ML estimates for possibly hypothetical materials

Fe3Si/GaAs(100) was studied in ML-r2SCAN with HSE06 band edges (remark: this method failed a lab check), where its electron barrier equals 0.60 eV.
Within ML-r2SCAN with HSE06 band edges, WRh3 on Si(001), with segregated Mg (remark: this method failed a lab check) is found to have an electron barrier of 0.60 eV.
Pt3Zn/Ga2AsP(110) was studied in ML-r2SCAN with HSE06 band edges (remark: this method failed a lab check), where its electron barrier equals 1.09 eV.
Within ML-r2SCAN with HSE06 band edges, V2B3 on GaN(000-1) (remark: this method failed a lab check) is found to have an electron barrier of 0.58 eV.
Within ML-r2SCAN with HSE06 band edges, V2C/diamond(100) (remark: this method failed a lab check) is found to have an electron barrier of 3.92 eV.
ZrW2/β-Ga2O3(100) was studied in ML-r2SCAN with HSE06 band edges (remark: this method failed a lab check), where its electron barrier equals 0.23 eV.
ScCo/α-Ga2O3(0001) was studied in ML-r2SCAN with HSE06 band edges (remark: this method failed a lab check), where its electron barrier equals -0.09 eV.
Ni2In/Ga2AsSb(110) was studied in ML-r2SCAN with HSE06 band edges (remark: this method failed a lab check), where its electron barrier equals 0.17 eV.
Within ML-r2SCAN with HSE06 band edges, RhSn on SiGe(110) (remark: this method failed a lab check) is found to have an electron barrier of 0.77 eV.
Au3Zn/Si(110) was studied in ML-r2SCAN with HSE06 band edges (remark: this method failed a lab check), where its electron barrier equals 0.74 eV.
Within ML-r2SCAN with HSE06 band edges, WB/Cd2SeTe(001) (remark: this method failed a lab check) is found to have an electron barrier of 0.06 eV.
Within ML-r2SCAN with HSE06 band edges, NbRh/GaN(10-10) (remark: this method failed a lab check) is found to have an electron barrier of 0.80 eV.